Machine-learning estimates, not calculations

According to estimated r²SCAN+rVV10, Al (001) on HfGeO4 (001) (remark: this method failed a lab check: a work of adhesion's change between two substrates) has a reversible work per unit area to separate the interface into two free surfaces of 1.5 J/m^2. According to estimated r²SCAN+rVV10, Cmcm YSi(010) on Pm-3m KMgH3(110) (remark: this method failed a lab check: work of separation) has a work per unit area to separate the interface into two free surfaces of 0.9 J/m^2. At the estimated r²SCAN+rVV10 level, P6/mmm MgB2(10-10) on P-3m1 Ta2C(01-11) shows a work per unit area to separate the interface into two free surfaces of 5.3 J/m^2. At the estimated r²SCAN+rVV10 level, P42/mnm RuO2(110) on R-3m Sb(0001) shows a work per unit area to separate the interface into two free surfaces of 1 J/m^2. According to estimated r²SCAN+rVV10, Fm-3m GeTe(100) on Cmme Pb2OClF(010) has a work per unit area to separate the interface into two free surfaces of 0.4 J/m^2. According to estimated r²SCAN+rVV10, Fm-3m Al(110) on Pm-3m MgAu(110) has a work per unit area to separate the interface into two free surfaces of 1.8 J/m^2. According to estimated r²SCAN+rVV10, Fd-3m LaRh2 (100) grown on I41md TaP (001) has a work per unit area to separate the interface into two free surfaces of 4 J/m^2. At the estimated r²SCAN+rVV10 level, Immm V3B4 (001) grown on P63/mmc PtSb (10-10) shows a work per unit area to separate the interface into two free surfaces of 2.9 J/m^2. At the estimated r²SCAN+rVV10 level, CuPd (110) on rock salt-structured TaN (110) (remark: this method has passed no lab check, and failed one on pairs that react) shows a reversible work per unit area to separate the interface into two free surfaces of 3.8 J/m^2. According to estimated r²SCAN+rVV10, Fm-3m Ar (110) grown on Fd-3m C (100) has a work per unit area to separate the interface into two free surfaces of 0.4 J/m^2. According to estimated r²SCAN+rVV10, Fm-3m Rh (111) grown on Fm-3m PbTe (110) (remark: this method failed a lab check: work of separation) has a work per unit area to separate the interface into two free surfaces of 1.7 J/m^2. At the estimated r²SCAN+rVV10 level, Pm-3m Ni3Si (100) grown on Pnma TiSi (210) shows a work per unit area to separate the interface into two free surfaces of 4.7 J/m^2. According to estimated r²SCAN+rVV10, F-43m NiMnSb (100) grown on R-3m KDyS2 (10-14) (remark: this method failed a lab check: work of separation) has a work per unit area to separate the interface into two free surfaces of 1.7 J/m^2. According to estimated r²SCAN+rVV10, Pnnm FeP2(010) on Pbcn CaNb2O6(010) has a work per unit area to separate the interface into two free surfaces of 1 J/m^2. At the estimated r²SCAN+rVV10 level, Fm-3m Al(100) on Pm-3m NdB6(111) shows a work per unit area to separate the interface into two free surfaces of 1.4 J/m^2. According to estimated r²SCAN+rVV10, Fm-3m DyH2 (111) grown on Cmcm CaSO4 (100) (remark: this method failed a lab check: work of separation) has a work per unit area to separate the interface into two free surfaces of 0.8 J/m^2. According to estimated r²SCAN+rVV10, P63/mmc Ti2GaN (0001) grown on F-43m ZnS (111)A (remark: this method failed a lab check: work of separation) has a work per unit area to separate the interface into two free surfaces of 2.7 J/m^2. At the estimated r²SCAN+rVV10 level, P42/mnm IrO2 (101) grown on I41/a SrWO4 (101) (remark: this method failed a lab check: work of separation) shows a work per unit area to separate the interface into two free surfaces of 0.9 J/m^2. According to estimated r²SCAN+rVV10, P63cm GdInO3(10-10) on Pna21 ZnCl2(010) has a work per unit area to separate the interface into two free surfaces of 1.3 J/m^2. According to estimated r²SCAN+rVV10, P-3m1 La2O2Se (0001) grown on P-1 Ca2V2O7 (101) has a work per unit area to separate the interface into two free surfaces of 0.8 J/m^2. At the estimated r²SCAN+rVV10 level, P63/mcm Zr5Ge3 (10-10) grown on Fm-3m Na2O (110) (remark: this method failed a lab check: work of separation) shows a work per unit area to separate the interface into two free surfaces of 2.3 J/m^2. According to estimated r²SCAN+rVV10, Ni (001) on BaSO4 (100) (remark: this method failed a lab check: a work of adhesion's change between two substrates) has a reversible work per unit area to separate the interface into two free surfaces of 0.7 J/m^2. At the estimated r²SCAN+rVV10 level, Pnma SrZnO2 (101) grown on P-3m1 ZrS2 (0001) shows a work per unit area to separate the interface into two free surfaces of 0.5 J/m^2. At the estimated r²SCAN+rVV10 level, Pm-3m LaPd3 (111) grown on P-3m1 CaMg2As2 (0001) (remark: this method failed a lab check: work of separation) shows a work per unit area to separate the interface into two free surfaces of 1.4 J/m^2. At the estimated r²SCAN+rVV10 level, Pbcn Mo2C(010) on Pm-3m HoMg(100) shows a work per unit area to separate the interface into two free surfaces of 3.8 J/m^2. At the estimated r²SCAN+rVV10 level, Pt(001) on MoSi2(110) (molybdenum disilicide structure) (remark: this method has passed no lab check, and failed one on pairs that react) shows a reversible work per unit area to separate the interface into two free surfaces of 4.7 J/m^2. At the estimated r²SCAN+rVV10 level, P42/mnm MoO2 (100) grown on P63/mmc TiSe (10-10) shows a work per unit area to separate the interface into two free surfaces of 1.4 J/m^2. At the estimated r²SCAN+rVV10 level, Fm-3m HgPo(100) on P63/mmc ZrNi3(0001) shows a work per unit area to separate the interface into two free surfaces of 2.4 J/m^2. At the estimated r²SCAN+rVV10 level, P-6m2 WC (11-20) grown on Pnnm PtGe2 (110) shows a work per unit area to separate the interface into two free surfaces of 3 J/m^2. According to estimated r²SCAN+rVV10, Pbcn Mo2C (111) grown on Pm-3m MgPd (110) has a work per unit area to separate the interface into two free surfaces of 2.9 J/m^2. At the estimated r²SCAN+rVV10 level, Pbam Y4C5 (010) grown on P63mc CdS (11-20) (remark: this method failed a lab check: work of separation) shows a work per unit area to separate the interface into two free surfaces of 1.8 J/m^2. According to estimated r²SCAN+rVV10, P21/c La2SiO5 (100) grown on Pna21 ZnSiN2 (010) has a work per unit area to separate the interface into two free surfaces of 1.6 J/m^2.